Formula; Symmetry; System; Theory; Remark; Result
orthorhombic ScSi(010) contact to antiferroelectric PbZrO3(100); -; -; ML-r2SCAN+rVV10 with HSE06 band edges; this method failed a lab check; φ_Bn 1.13 eV
RhAl; Pm-3m; neutral Rh vacancy, Rh-rich; ML-DFT (r2SCAN); -; E_form 2.24 eV
Mo; Im-3m; dilute Ir solute; ML-DFT (r2SCAN); -; enthalpy of solution from the pure element 0.34 eV
Ni3Si on an AlGaSb2(110) substrate; -; -; ML-r2SCAN with HSE06 band edges; this method failed a lab check; φ_Bn 0.37 eV